Compound; Space group; Theory; Interband ε2 (1.25 eV)
Mg3Ag4Al4; Immm, no. 71; ML-DFT-r2SCAN; 37.3